crystal & symmetry & functional & rms Fermi velocity [×10⁵ m/s] \\
\hline
Fe$_{15}$P$_{6}$Pt$_{5}$Sn$_{10}$ & No. 67 & ML-DFT (r2SCAN) & 2.60 \\